Estimates for ideal, clean interfaces

| Compound | Functional | Remark | Work of separation [J/m²] |
|---|---|---|---|
| Pm-3n V3Ge(100) on Fm-3m TaC(100) | estimated r2SCAN+rVV10 | - | 2.86 |
| GaN(110) (F-43m)/ZnTiO3(10-14) (R-3) interface | estimated r2SCAN+rVV10 | - | 1.02 |
| MgF2(100) (P42/mnm)/CaS(100) (Fm-3m) interface | estimated r2SCAN+rVV10 | - | 0.4 |
| YCuO2(11-20) (P63/mmc)/MgPSe3(0001) (R-3) interface | estimated r2SCAN+rVV10 | - | 0.44 |
| Mo3Ge(110) (Pm-3n)/RhTe(10-10) (P63/mmc) interface | estimated r2SCAN+rVV10 | - | 3.12 |
| P4/mmm CuAu(101) on P4/mmm Ba2Nb5O9(001) | estimated r2SCAN+rVV10 | - | 1.48 |
| Si3N4(10-10) (P63/m)/La2O2S(01-11) (P-3m1) interface | estimated r2SCAN+rVV10 | - | 1.48 |
| Ru5Si3(010) (Pbam)/K(100) (Im-3m) interface | estimated r2SCAN+rVV10 | - | 1.28 |
| Cmce Ga(100) on P-3m1 Er2O2Se(0001) | estimated r2SCAN+rVV10 | this method failed a lab check: work of separation | 0.82 |
| Ti9Se2(100) (Pbam)/Mo(100) (Im-3m) interface | estimated r2SCAN+rVV10 | - | 5.44 |
| W(110) (Pm-3n)/TiGa3(112) (I4/mmm) interface | estimated r2SCAN+rVV10 | - | 4.07 |
| I4/mmm HfH2(101) on R-3m NaLuS2(10-14) | estimated r2SCAN+rVV10 | this method failed a lab check: work of separation | 0.72 |
| Zr(0001) on LiGaO2(100) (β-NaFeO2 structure) | estimated r2SCAN+rVV10 | this method failed a lab check: a work of adhesion's change between two substrates | 2.76 |
| Pd2B(110) (Pnnm)/Pt(100) (Fm-3m) interface | estimated r2SCAN+rVV10 | - | 3.61 |
| LaPt2(110) (Fd-3m)/YGe3(010) (Cmcm) interface | estimated r2SCAN+rVV10 | - | 2.93 |
| Fm-3m KH(100) on Cmcm AgCuS(010) | estimated r2SCAN+rVV10 | - | 0.3 |